ML-r²SCAN predicts that BaPdIn2 (P2_1/m) has an elastic constant (C44) of 24.0 GPa. ML-r2SCAN+rVV10 predicts that La6Sb2TeSe3 (C2/m) has an elastic constant (C44) of 60.6 GPa. ML-r²SCAN predicts that Ba3Pa2Zn (P4/mmm) has an elastic constant (C44) of 18.7 GPa. ML-r²SCAN predicts that Hf2AlNi2B2Rh2 (R3m) has an elastic constant (C44) of 90.8 GPa.